Estimated by a model fitted to DFT

We ran surrogate HSE06 on interstitial N in the first coordination shell of an extra Li atom between lattice sites in 4H-SiC (P63mc) and found that its binding energy for E_F pinned at the valence band's top is 0.22 eV.